Machine-learning estimates, not calculations

- GaAs in F-43m, Sc migration by the interstitial mechanism, zinc-blende, charge +1: surrogate r2SCAN migration barrier 1.34 eV